Properties predicted by machine learning for real and hypothetical materials (not simulated directly):

With ML-r2SCAN+rVV10, we obtain for amorphous Ge31Ir34Te35 (remark: a learned potential made the glass) a Young's modulus of 62 GPa.

With ML-r2SCAN meta-GGA, we obtain for a neutral tantalum monovacancy (VTa) in NbPd18TaZn4 (P3m1, #156) (Ta-rich) a formation energy of 2.93 eV.

With ML-r2SCAN meta-GGA, we obtain for a crystalline Mo3Ti gate electrode on amorphous HfO2 (remark: a learned potential made the glass) a unrelaxed work of separation of 2.92 J/m².

Calculations on a (110) slab of O6SSc2 (P42/mnm, #136) (from the bulk band edges) with ML-HSE06 hybrid DFT yield an ionization potential of 8.45 eV.